Task: estimate the ML model of the study of adsorption in HSE06+D4 (starting from r²SCAN's structures) result for a (001)-oriented Al4 Mn3 Rh1 surface [P2/m, #10].
Answer: ΔE$_{ads}$(COOH) at the HSE06-D4 level -1.6 eV

Task: estimate the ML-r2SCAN meta-GGA result for a (11$\bar{2}$0)-oriented Ir1 Se1 Y2 surface [R$\bar{3}$m, #166].
Answer: E$_{ads}$(F) from r2SCAN -2.6 eV

Q: What does ML-RPBE give for a (10$\bar{1}$2)-oriented B2 Co5 Pr2 surface [P6$_3$/mmc, #194]?
A: The RPBE adsorption energy of H is -0.8 eV.

Task: estimate the ML model of the study of adsorption in HSE06 (starting from r²SCAN's structures) result for the (10-2) surface of Ca2PtAlO6 [P21/c].
Answer: H adsorption energy (HSE06) -2.2 eV